Output of a DFT surrogate for known or invented materials (not calculations)

Calculations on C12H22Si2 [P-43m] with ML-r²SCAN yield an average phonon wavenumber of 1122 1/cm.
With ML-r²SCAN, we obtain for Al1 Be1 Li3 O8 Si2 [P2_12_12] an average phonon wavenumber of 519 1/cm.